Estimates from a network trained on simulations for known or invented materials (not first-principles results).

* Li4Sr2MgSi2As6 (C2/m): ML-r²SCAN shear modulus 32 GPa
* Zn2Fe3GaO8 (R-3m): ML-r2SCAN+U shear modulus 77 GPa
* C₂Ca₂CrN₂Zr (P6₃/mmc): ML-r²SCAN shear modulus 113 GPa
* BaMn$_{3}$(BO$_{3}$)$_{4}$ (No. 155): ML-r²SCAN shear modulus 58 GPa